Ni alloyed with H (T = 650 K) by ML-DFT (r2SCAN) => intergranular segregation free energy -0.28 eV
Ca₂SnSe₄ (Cmmm, No. 65) by ML-r2SCAN+rVV10 => shear modulus of elasticity 25.6 GPa
NbWS₄ (P6̄m2, No. 187) by ML-optB86b-vdW => enthalpy of formation -0.98 eV/atom
HgSr₃Ta₄O₁₄ (Pmna, No. 53) by ML-hybrid DFT (HSE06) => enthalpy of formation -2.87 eV/atom
fcc Pt, single barium impurity atom by ML-DFT (r2SCAN) => enthalpy of solution from the pure element 1.43 eV
Ca₂Ta₃CdGa₃O₁₅ (Pc, No. 7) by ML-DFT (r2SCAN) => shear modulus of elasticity 90 GPa
Lu₂Pa₂Sn₂P₂O₁₅ (Cm, No. 8) by ML-DFT (r2SCAN) (remark: without LO-TO splitting) => highest optical phonon frequency at Γ 1032 cm^-1
CsCu₂VTe₄ (Ama2, No. 40), V/Cu site exchange, charge: 0 by ML-DFT (r2SCAN) => formation energy of a close antisite pair 1.66 eV
rhombohedral Ge₄As₂Te₇(0001)/cubic GaP(100) heterointerface by ML-r2SCAN+rVV10 with HSE06 band edges => band offset VBM(Ge₄As₂Te₇) − VBM(GaP) 0.24 eV
SiO₂(110) (rutile structure)–Co(0001) interface by ML-r2SCAN+rVV10 with HSE06 band edges => Ec − EF at the interface 3.74 eV
Ru₂NbGe (I4/mmm, No. 139) by ML-DFT (r2SCAN) => Drude plasma frequency 4.34 eV
melt-quenched amorphous B₀.₆Mg₀.₃₅La₀.₀₅O₁.₃₂₅ by ML-r2SCAN with HSE06's shift (remark: a learned potential made the glass; this method failed a lab check) => estimated Tauc gap energy ET 6.85 eV
NiRu2B2 (P4/mbm), Ru and Ni on each other's sites, charge: 0 by ML-DFT (r2SCAN) => formation energy of a close antisite pair 0.24 eV
HfZr3CuIBrN5 (C2/m) by ML-r2SCAN+rVV10 => bulk modulus B0 75 GPa
Si0.0625Ge0.9375/Si0.03125Ge0.96875 on Si0.75Ge0.25(001) by ML-HSE06+SOC (remark: this method failed a lab check) => band offset VBM(Si₀.₀₆₂₅Ge₀.₉₃₇₅) − VBM(Si₀.₀₃₁₂₅Ge₀.₉₆₈₇₅) -0.03 eV
Ni alloyed with Ti (T = 400 K) by ML-DFT (r2SCAN) => intergranular segregation free energy -0.44 eV
La(001) on SrF2(111) (fluorite structure) by ML-r2SCAN+rVV10 with HSE06 band edges => Ec − EF at the interface 1.57 eV
Sc₃Zr₅ (Cmmm, No. 65) by ML-DFT (r2SCAN) => bulk modulus B0 74 GPa
NdAgTe₂ (P4̄2₁m, No. 113) by ML-r2SCAN+rVV10 => effective hole mass 0.49 m₀
ordered CaMg₀.₅Zn₁.₅ (Fmmm, No. 69) by ML-DFT (r2SCAN) => bulk modulus B0 39.9 GPa
Al(110)/ML α-In₂Se₃ (octahedral In down) junction by ML-r2SCAN+rVV10 => unrelaxed separation energy per unit area 1.70 J/m²
Nb₃ReCr₆ (R3̄m, No. 166) by ML-DFT (r2SCAN) => Drude plasma frequency 2.83 eV
AlOF (Pca21) by ML-r2SCAN+rVV10 => shear modulus of elasticity 55 GPa
SrAu(BF4)F6 (P3) by ML-r2SCAN+rVV10 => bulk modulus B0 21.9 GPa